crystal  symmetry  system  theory  isotopically pure lattice thermal conductivity [W/m·K]
ReSn₂O₆  P4₂/mnm  at 300 kelvin  ML-r²SCAN+U  31